Estimated by a model fitted to DFT

ML-HSE06 predicts that Re on Si's site next to a vacancy of N in β-Si3N4 (P63/m) has an E_b (E_F at the CBM, > 0 is attractive) of 1.32 eV. estimated HSE06 gives a pair made of substitutional Au and the Li interstitial in Ge an E_b (Au_Ge^{2-} + Li_i^{+} → (Au_Ge–Li_i)^{-}, > 0 is attractive) of 0.81 eV. estimated HSE06 gives interstitial Be (Be_i) diffusion in Cu2O (#224) (cuprite, net charge 0) a migration barrier of 0.66 eV. surrogate HSE06 predicts that a pair made of an Al-on-Zr substitution and a Mn-on-Zr substitution in HfZrO4 (#7) (an ordered alloy) (remark: shallow levels aren't counted) has a charge-state transition level (0/−) referenced to the VBM of 1.4 eV. ML-estimated HSE06 gives a pair made of a Nb-on-Ge substitution and the N interstitial in alpha-quartz GeO2 (#152) (remark: shallow levels aren't counted) a charge-state transition level (2+/+) referenced to the VBM of 1.67 eV. ML-estimated HSE06 predicts that a pair made of a Li-on-Ti substitution and a Si-on-Ti substitution in rutile TiO2 (remark: shallow levels aren't counted) has a charge-state transition level (−/3−) referenced to the VBM of 0.91 eV. ML-estimated HSE06 gives a pair made of a F-on-Se substitution and an O-on-Se substitution in 2H-WSe2 (#194) an E_b (F_Se^{+} + O_Se^{0} → (F_Se–O_Se)^{+}, > 0 is attractive) of 0.36 eV. ML-HSE06 predicts that a pair made of a Fe-on-Al substitution and the Cl interstitial in AlN has an E_b (Fe_Al^{0} + Cl_i^{+} → (Fe_Al–Cl_i)^{+}, > 0 is attractive) of 0.47 eV. ML-predicted r2SCAN gives interstitial B (B_i) diffusion in ZrO2 (#14) (monoclinic, singly positive) a migration barrier of 1.24 eV. surrogate HSE06 predicts that a pair made of a Ba-on-Si substitution and a F-on-O substitution in Si2N2O (#36) has an E_b (E_F at the VBM, > 0 is attractive) of 1.23 eV. ML-HSE06 predicts that a pair made of a N-on-O substitution and a Si-on-O substitution in α-BeO has an E_b (N_O^{-} + Si_O^{0} → (N_O–Si_O)^{-}, > 0 is attractive) of 0.92 eV. estimated HSE06 gives a pair made of a Fe-on-Hf substitution and a Sc-on-Si substitution in zircon-type HfSiO4 an E_b (Fe_Hf^{+} + Sc_Si^{+} → (Fe_Hf–Sc_Si)^{2+}, > 0 is attractive) of 0.51 eV. estimated HSE06 gives Sc on Hf's site next to interstitial F in HfO2 (Pca21) (remark: shallow levels aren't counted) a charge-state transition level (+/0) referenced to the VBM of 0.57 eV. ML-predicted r2SCAN gives the Be–vacancy pair moving on the Si sublattice in NiSi (#62) (orthorhombic) a migration barrier of 1.53 eV. estimated HSE06 predicts that Sc on Si's site next to Y on Si's site in α-quartz SiO2 (P3221) (remark: shallow levels aren't counted) has a charge-state transition level (0/−) referenced to the VBM of 2.02 eV. ML-HSE06 gives a pair made of a vanadium-on-Si substitution and the Na interstitial in 4H-SiC an E_b (E_F at the VBM, > 0 is attractive) of -0.05 eV.